Estimates from a network trained on simulations (not simulated directly):

Within ML-HSE06 with spin–orbit coupling, the In0.0625Al0.9375As0.3125Sb0.6875/HgCdTe (Hg fraction 0.5625) interface, coherently strained to (001)-oriented InP (remark: this method failed a lab check) is found to have a valence-band edge of the first layer above that of the second layer of -0.4 eV.
GaN/In0.125Al0.125Ga0.75N on AlN(0001) was studied in ML-HSE06 with spin–orbit coupling (remark: this method failed a lab check), where its valence-band edge of the first layer above that of the second layer equals -0.1 eV.
the InAlP (In fraction 0.6875)/germanium interface, coherently strained to (001)-oriented GaAs was studied in ML-HSE06 with spin–orbit coupling (remark: this method failed a lab check), where its valence-band edge of the first layer above that of the second layer equals -1.1 eV.
Within ML-HSE06 with spin–orbit coupling, the ZnCdTe (Zn fraction 0.9375)/MgSeTe (Te fraction 0.25) interface, coherently strained to (001)-oriented MgSe0.5Te0.5 (remark: this method failed a lab check) is found to have a valence-band edge of the first layer above that of the second layer of 1.2 eV.
the InAlN (In fraction 0.3125)/In0.125Al0.375Ga0.5N interface, coherently strained to (10−10)-oriented In0.125Ga0.875N was studied in ML-HSE06 with spin–orbit coupling (remark: this method failed a lab check), where its valence-band edge of the first layer above that of the second layer equals 0.0 eV.
the InAlAs (In fraction 0.9375)/In0.5Ga0.5As0.8125P0.1875 interface, coherently strained to (001)-oriented GaSb was studied in ML-HSE06 with spin–orbit coupling (remark: this method failed a lab check), where its valence-band edge of the first layer above that of the second layer equals -0.2 eV.
the InGaP (In fraction 0.375)/AlGaP (Al fraction 0.5) interface, coherently strained to (001)-oriented InP was studied in ML-HSE06 with spin–orbit coupling (remark: this method failed a lab check), where its valence-band edge of the first layer above that of the second layer equals 0.1 eV.
the HgMgSe (Hg fraction 0.5625)/ZnCdTe (Zn fraction 0.4375) interface, coherently strained to (001)-oriented CdTe was studied in ML-HSE06 with spin–orbit coupling (remark: this method failed a lab check), where its valence-band edge of the first layer above that of the second layer equals -0.4 eV.
Cd0.0625Mg0.9375S0.5625Se0.125Te0.3125/In0.0625Al0.8125Ga0.125As on In0.25Ga0.75As(001) was studied in ML-HSE06 with spin–orbit coupling (remark: this method failed a lab check), where its valence-band edge of the first layer above that of the second layer equals -0.7 eV.
Within ML-HSE06 with spin–orbit coupling, the InGaP (In fraction 0.5)/AlGaAs (Al fraction 0.5625) interface, coherently strained to (001)-oriented Al0.9375Ga0.0625As (remark: this method failed a lab check) is found to have a valence-band edge of the first layer above that of the second layer of -0.2 eV.
Within ML-HSE06 with spin–orbit coupling, the InPSb (Sb fraction 0.1875)/AlPSb (Sb fraction 0.75) interface, coherently strained to (001)-oriented InP (remark: this method failed a lab check) is found to have a valence-band edge of the first layer above that of the second layer of -0.1 eV.
Within ML-HSE06 with spin–orbit coupling, the aluminum arsenide/GaAsSb (Sb fraction 0.3125) interface, coherently strained to (110)-oriented GaAs (remark: this method failed a lab check) is found to have a valence-band edge of the first layer above that of the second layer of -1.1 eV.